non-crystalline 49.7SiO₂-42.2SrO-8.1Al₂O₃ (mol%) | ML-r2SCAN meta-GGA (remark: a learned potential made the glass) | predicted bandgap with tail states 4.3 eV
amorphous Si76Ta14Al10 oxynitride with 20% N | ML-HSE06 hybrid DFT (remark: a learned potential made the glass) | predicted bandgap with tail states 3.8 eV
amorphous As40Ga6Se46Te8 | ML-HSE06 hybrid DFT (remark: a learned potential made the glass) | predicted E_gap (excl. tail states) 1.9 eV
non-crystalline Ge₀.₅₂Al₀.₄₁Ti₀.₀₇O₁.₅₈₈N₀.₁₃₈ | ML-HSE06 hybrid DFT (remark: a learned potential made the glass) | predicted bandgap with tail states 4.1 eV
non-crystalline Ti₄₃Ga₆Se₅₁ | ML-r2SCAN+D3 (remark: a learned potential made the glass) | predicted E_gap (excl. tail states) 2.0 eV
non-crystalline 54Al₂O₃-38.7SiO₂-7.3Ta₂O₅ (mol%) | ML-r2SCAN meta-GGA (remark: a learned potential made the glass) | predicted bandgap with tail states 4.1 eV
non-crystalline Si₀.₇₂Al₀.₂₈O₀.₉₈₉N₀.₅₈₁ | ML-r2SCAN meta-GGA (remark: a learned potential made the glass) | predicted bandgap with tail states 3.7 eV
amorphous Ta43Si35Ti22 oxide | ML-r2SCAN meta-GGA (remark: a learned potential made the glass) | predicted bandgap with tail states 3.4 eV